Machine-learning estimates, not calculations

Task: estimate the ML-HSE06 result for Ge migration by the interstitial mechanism in TiO2 (P42/mnm) (rutile, charge +2).
Answer: migration barrier 1.01 eV

Q: What does ML-predicted HSE06 give for Ge on Si's site next to Ni on Zr's site in ZrSiO4 (I41/amd)?
A: The E_bind (Ge(Si) (q = 0) + Ni(Zr) (q = 0) ⇌ (Ge(Si)-Ni(Zr)) (q = 0), positive means attraction) is 0.24 eV.

Task: estimate the estimated r2SCAN result for P migration by the interstitial mechanism in BeO (P63mc) (wurtzite, charge +1).
Answer: migration barrier 1.62 eV

Q: What does surrogate HSE06 give for the beryllium–beryllium complex (Be(i)–Be(i)) in magnesia?
A: The E_bind (neutral pair from neutral constituents, positive means attraction) is 0.91 eV.

Q: What does surrogate HSE06 give for the sodium–indium complex (Na(Ga)–In(Ga)) in gallium(III) nitride (remark: shallow levels aren't counted)?
A: The (-/2-) thermodynamic transition level above the valence band edge is 1.14 eV.

Task: estimate the ML-HSE06 result for Ca on Ga's site next to Si on Ga's site in β-Ga2O3 (C2/m).
Answer: E_bind (Fermi level at the host's own trapped hole's level, positive means attraction) 0.12 eV

Task: estimate the ML-estimated HSE06 result for the nickel–hafnium complex (Ni(i)–Hf(Zr)) in monoclinic zirconium oxide (P21/c).
Answer: E_bind (Hf(Zr) (q = 0) + Ni(i) (q = +2) ⇌ (Hf(Zr)-Ni(i)) (q = +2), positive means attraction) 0.01 eV

Task: estimate the ML-HSE06 result for cobalt hopping between interstitial positions in tetragonal stannous oxide (P4/nmm) (tetragonal, q = +3).
Answer: migration barrier 0.9 eV

Task: estimate the estimated HSE06 result for the oxygen–lithium complex (O(i)–Li(Al)) in rhombohedral lanthanum aluminum oxide (R-3c).
Answer: E_bind (Li(Al) (q = +1) + O(i) (q = +2) ⇌ (Li(Al)-O(i)) (q = +3), positive means attraction) 1.24 eV

Task: estimate the surrogate HSE06 result for scandium hopping between interstitial positions in gallium(III) arsenide (q = +3).
Answer: migration barrier 1.54 eV

Task: estimate the ML-predicted HSE06 result for vacancy-mediated copper diffusion on the hafnium sublattice in orthorhombic hafnium dioxide (Pca21) (polar orthorhombic, q = -6).
Answer: migration barrier 2.34 eV

Q: What does ML-predicted r2SCAN give for zirconium hopping between interstitial positions in indium(III) phosphide (q = +2)?
A: The migration barrier is 1.46 eV.

Task: estimate the surrogate r2SCAN result for vacancy-mediated silver diffusion on the carbon sublattice in cubic carbon (Fd-3m) (diamond-cubic, q = +1).
Answer: migration barrier 8.52 eV

Task: estimate the ML-estimated HSE06 result for the lithium–carbon complex (Li(i)–C(Si)) in 3C-silicon carbide (F-43m).
Answer: E_bind (C(Si) (q = 0) + Li(i) (q = +1) ⇌ (C(Si)-Li(i)) (q = +1), positive means attraction) 0.37 eV

Task: estimate the ML-HSE06 result for the sodium–fluorine complex (Na(Ge)–F(O)) in alpha-quartz germanium oxide (P3121) (remark: shallow levels aren't counted).
Answer: (2+/+) thermodynamic transition level above the valence band edge 0.65 eV

Q: What does surrogate r2SCAN give for vacancy-mediated indium diffusion on the silicon sublattice in orthorhombic nickel monosilicide (Pnma) (orthorhombic)?
A: The migration barrier is 1.98 eV.

Q: What does ML-HSE06 give for the lithium–arsenic complex (Li(i)–As(Zn)) in zinc(II) oxide?
A: The E_bind (As(Zn) (q = +1) + Li(i) (q = +1) ⇌ (As(Zn)-Li(i)) (q = +2), positive means attraction) is -0.42 eV.

Task: estimate the ML-HSE06 result for the fluorine–tungsten complex (F(i)–W(Zn)) in monoclinic IGZO (P2/m) (modeled as an ordered alloy) (remark: shallow levels aren't counted).
Answer: (2+/+) thermodynamic transition level above the valence band edge 2.41 eV

Task: estimate the ML-predicted HSE06 result for the iron–boron complex (Fe(i)–B(Ge)) in germanium.
Answer: E_bind (B(Ge) (q = -1) + Fe(i) (q = +1) ⇌ (B(Ge)-Fe(i)) (q = 0), positive means attraction) 0.47 eV

Task: estimate the estimated HSE06 result for the gallium–carbon complex (Ga(B)–C(N)) in hexagonal boron nitride.
Answer: E_bind (C(N) (q = -1) + Ga(B) (q = 0) ⇌ (C(N)-Ga(B)) (q = -1), positive means attraction) 0.2 eV

Task: estimate the surrogate HSE06 result for Zr on Al's site next to interstitial Li in α-Al2O3 (R-3c) (remark: shallow levels aren't counted).
Answer: (2+/+) thermodynamic transition level above the valence band edge 5.53 eV

Task: estimate the ML-HSE06 result for tellurium hopping between interstitial positions in cubic boron arsenide (F-43m) (zinc-blende, q = +2).
Answer: migration barrier 2.16 eV

Task: estimate the surrogate r2SCAN result for bromine hopping between interstitial positions in trigonal silicon dioxide (P3221) (α-quartz, q = +3).
Answer: migration barrier 0.84 eV

Q: What does ML-predicted HSE06 give for As on Si's site next to interstitial Cu in diamond cubic Si (Fd-3m)?
A: The E_bind (neutral pair from neutral constituents, positive means attraction) is 0.43 eV.

Task: estimate the ML-predicted HSE06 result for tungsten hopping between interstitial positions in cubic zinc(II) sulfide (F-43m) (zinc-blende, q = +2).
Answer: migration barrier 1.31 eV

Q: What does estimated HSE06 give for vacancy-mediated cadmium diffusion on the yttrium sublattice in rhombohedral yttrium oxyfluoride (R-3m) (rhombohedral, q = -4)?
A: The migration barrier is 2.72 eV.

Task: estimate the ML-HSE06 result for the oxygen–germanium complex (O(i)–Ge(W)) in 2H-tungsten diselenide (P63/mmc) (remark: shallow levels aren't counted).
Answer: (-/2-) thermodynamic transition level above the valence band edge 0.82 eV

Task: estimate the surrogate r2SCAN result for tungsten hopping between interstitial positions in rhombohedral lithium tantalate (R3c) (rhombohedral, q = +3).
Answer: migration barrier 2.08 eV

Task: estimate the ML-HSE06 result for the calcium–carbon complex (Ca(Si)–C(N)) in β-silicon nitride (P63/m).
Answer: E_bind (C(N) (q = +1) + Ca(Si) (q = +1) + h⁺ ⇌ (C(N)-Ca(Si)) (q = +3), positive means attraction) 2.55 eV

Q: What does estimated HSE06 give for the oxygen–sulfur complex (O(i)–S(Sb)) in gallium antimonide?
A: The E_bind (Fermi level in the middle of the gap, positive means attraction) is 0.49 eV.

Task: estimate the ML-predicted HSE06 result for the gallium–arsenic complex (Ga(Al)–As(N)) in aluminum nitride (remark: shallow levels aren't counted).
Answer: (3+/2+) thermodynamic transition level above the valence band edge 0.48 eV

Q: What does ML-HSE06 give for Sc on In's site next to interstitial H in bixbyite In2O3 (Ia-3)?
A: The E_bind (Sc(In) (q = 0) + H(i) (q = +1) ⇌ (Sc(In)-H(i)) (q = +1), positive means attraction) is 0.17 eV.